Estimated by a model fitted to DFT

## cubic NbRh₃(100) with an orthorhombic Pd₂B(010) overlayer
surrogate r2SCAN+rVV10 results
interfacial work of separation: 4 J m⁻²

## rhombohedral RbSmO₂(101̄4) with a tetragonal CdZnTe₂(100) [zincblende (110)] overlayer
surrogate r2SCAN+rVV10 results
interfacial work of separation: 0.5 J m⁻²

## P63/mmc Hf2S(10-12) on P4/mmm K2PdCl4(111)
surrogate r2SCAN+rVV10 results
remark: this method failed a lab check: work of separation
interfacial work of separation: 2 J m⁻²

## cubic TiCoSb(100) with a cubic Ag(111) overlayer
surrogate r2SCAN+rVV10 results
remark: this method failed a lab check: work of separation
interfacial work of separation: 1.8 J m⁻²

## cubic Mg₂Si(110) with an orthorhombic ScSi(010) overlayer
surrogate r2SCAN+rVV10 results
remark: this method failed a lab check: work of separation
interfacial work of separation: 1.4 J m⁻²

## trigonal Ni₂In₃(0001) with a tetragonal La₂BiO₂(101) overlayer
surrogate r2SCAN+rVV10 results
interfacial work of separation: 1.4 J m⁻²

## orthorhombic Ge₂ON₂(110) with a cubic YAg(110) overlayer
surrogate r2SCAN+rVV10 results
remark: this method failed a lab check: work of separation
interfacial work of separation: 3.2 J m⁻²